A fitted model's guesses for possibly hypothetical materials (not simulated directly):

| formula | space group | system | functional | formation energy [eV] |
|---|---|---|---|---|
| SrMnRhO6 | P312 | neutral strontium monovacancy, μ_Sr at the Sr-rich limit | ML-r²SCAN+U | 9.98 |
| MnHf3Ga4 | P4/mmm | neutral manganese monovacancy, μ_Mn at the Mn-rich limit | ML-r²SCAN | 0.89 |
| VMo | Fd-3m | neutral molybdenum monovacancy, μ_Mo at the Mo-rich limit | ML-r²SCAN | 3.74 |
| Mg2Ga2Sn | P-3m1 | neutral tin monovacancy, μ_Sn at the Sn-rich limit | ML-r²SCAN | 0.21 |
| ordered Mg0.75Zn0.25S | P-43m | neutral sulfur monovacancy, μ_S at the S-rich limit | ML-HSE06 | 4.49 |
| Ag2SiO3 (silver metasilicate) | P2_1/m | neutral silver monovacancy, μ_Ag at the Ag-rich limit | ML-r²SCAN | 0.75 |
| MnPd2Ag | P4/mmm | neutral manganese monovacancy, μ_Mn at the Mn-rich limit | ML-r²SCAN | 2.20 |
| WSi2O7 | P42/mmc | neutral W vacancy, W-rich | ML-r²SCAN | 15.27 |